Estimated by a model fitted to DFT

compound & symmetry & case & functional & migration barrier [eV] \\
\hline
GaSb & F$\bar{4}$3m & migration of the Ba$_{\mathrm{Ga}}$–V$_{\mathrm{Ga}}$ pair, zinc-blende, doubly negative & ML-estimated HSE06 hybrid DFT & 2.29 \\
TiO$_2$ & I4$_1$/amd & Pd$_{\mathrm{i}}$ diffusion, anatase, net charge 0 & ML-predicted r2SCAN meta-GGA & 0.97 \\